Neural-network predictions for known or invented materials (not first-principles results).

## monolayer MoSi2N4 on Pd(100)
ML-r²SCAN+rVV10 with HSE06 band edges results
remark: this method failed a lab check
n-type barrier height: 0.50 eV

## PtTe/1L PdSe2 junction
ML-r²SCAN+rVV10 with HSE06 band edges results
remark: this method failed a lab check
n-type barrier height: 1.10 eV